| crystal | space group | functional | shear modulus [GPa] |
|---|---|---|---|
| Fe15Pd44C | P4/m | ML-r²SCAN | 64 |